Neural-network predictions for materials that may not exist.

According to ML-r2SCAN meta-GGA, La3GdO4Cl4 (Pmm2, no. 25) has a max. longitudinal piezo voltage constant g of 35 mV m/N.
At the ML-r2SCAN+rVV10 and r2SCAN level, CdZn3Te4 (I-42m, no. 121) shows a max. longitudinal piezo voltage constant g of 3 mV m/N.
According to ML-r2SCAN meta-GGA, MgTiIrIn (F-43m, no. 216) has a max. longitudinal piezo voltage constant g of 12 mV m/N.
According to ML-r2SCAN+rVV10 and r2SCAN, Sb6Te3Pb2Se12 (R3m, no. 160) has a max. longitudinal piezo voltage constant g of 53 mV m/N.
At the ML-r2SCAN meta-GGA level, Ac3AgGe2S9 (Ccc2, no. 37) shows a max. longitudinal piezo voltage constant g of 95 mV m/N.
According to ML-r2SCAN+rVV10 and r2SCAN, LiIn2PS2 (I-4m2, no. 119) has a max. longitudinal piezo voltage constant g of 51 mV m/N.
At the ML-r2SCAN+U and HSE06 level, Zn3Ge2O7 (Cmc21, no. 36) shows a max. longitudinal piezo voltage constant g of 25 mV m/N.
At the ML-r2SCAN meta-GGA level, GeS2O8 (Pmn21, no. 31) shows a max. longitudinal piezo voltage constant g of 41 mV m/N.
According to ML-r2SCAN+U and HSE06, YMnTeO6 (P312, no. 149) has a max. longitudinal piezo voltage constant g of 25 mV m/N.
According to ML-r2SCAN+rVV10 and r2SCAN, SnH5C2AsO3 (Cc, no. 9) has a max. longitudinal piezo voltage constant g of 276 mV m/N.
At the ML-r2SCAN+rVV10 and r2SCAN level, TeF5 (C2, no. 5) shows a max. longitudinal piezo voltage constant g of 292 mV m/N.
According to ML-r2SCAN meta-GGA, Cs2LiPS4 (Cmc21, no. 36) has a max. longitudinal piezo voltage constant g of 78 mV m/N.